{"compound": "amorphous Si₀.₆₈La₀.₂₄Al₀.₀₈O₁.₈₄", "method": "ML-r²SCAN", "remark": "a learned potential made the glass", "energy of formation (E_form) [eV per atom]": -3.14}
{"compound": "amorphous As₁₀Ga₈Ge₃₆Se₃₃Te₁₃", "method": "ML-r²SCAN+D3", "remark": "a learned potential made the glass", "energy of formation (E_form) [eV per atom]": -0.11}
{"compound": "amorphous Si₀.₇₃Ta₀.₂₁Y₀.₀₆OxNy (N/(N+O) = 0.37)", "method": "ML-r²SCAN", "remark": "a learned potential made the glass", "energy of formation (E_form) [eV per atom]": -2.17}
{"compound": "amorphous As₁₃Si₇Te₈₀", "method": "ML-r²SCAN+D3", "remark": "a learned potential made the glass", "energy of formation (E_form) [eV per atom]": 0.10}
{"compound": "amorphous Sb₁₁Te₇₅V₁₄", "method": "ML-r²SCAN+D3", "remark": "a learned potential made the glass", "energy of formation (E_form) [eV per atom]": -0.08}
{"compound": "amorphous Se53Al47 oxynitride with 24% N", "method": "ML-r²SCAN", "remark": "a learned potential made the glass", "energy of formation (E_form) [eV per atom]": -1.92}
{"compound": "amorphous Si53La27Al14Sr6 oxide", "method": "ML-r²SCAN", "remark": "a learned potential made the glass", "energy of formation (E_form) [eV per atom]": -3.22}
{"compound": "amorphous Si₀.₉₂Ta₀.₀₈OxNy (N/(N+O) = 0.09)", "method": "ML-r²SCAN", "remark": "a learned potential made the glass", "energy of formation (E_form) [eV per atom]": -2.70}
{"compound": "amorphous Si₀.₇₂Ta₀.₂₈OxNy (N/(N+O) = 0.06)", "method": "ML-r²SCAN", "remark": "a learned potential made the glass", "energy of formation (E_form) [eV per atom]": -2.77}
{"compound": "amorphous Ge₁₅Se₂₅Si₆₀", "method": "ML-r²SCAN+D3", "remark": "a learned potential made the glass", "energy of formation (E_form) [eV per atom]": -0.22}
{"compound": "amorphous Sb₃Se₉₀Si₇", "method": "ML-r²SCAN+D3", "remark": "a learned potential made the glass", "energy of formation (E_form) [eV per atom]": -0.02}
{"compound": "amorphous Si₀.₄₄Al₀.₃₉La₀.₁₇OxNy (N/(N+O) = 0.23)", "method": "ML-r²SCAN", "remark": "a learned potential made the glass", "energy of formation (E_form) [eV per atom]": -2.68}
{"compound": "amorphous Si81Y14Lu5 oxynitride with 37% N", "method": "ML-r²SCAN", "remark": "a learned potential made the glass", "energy of formation (E_form) [eV per atom]": -2.27}
{"compound": "amorphous As24Ge17Ga10Te42Se7", "method": "ML-r²SCAN+D3", "remark": "a learned potential made the glass", "energy of formation (E_form) [eV per atom]": -0.02}
{"compound": "amorphous Sb81Th19 oxide", "method": "ML-r²SCAN", "remark": "a learned potential made the glass", "energy of formation (E_form) [eV per atom]": -2.00}
{"compound": "amorphous Ga₀.₆₄Al₀.₃₆O₁.₅", "method": "ML-r²SCAN", "remark": "a learned potential made the glass", "energy of formation (E_form) [eV per atom]": -2.56}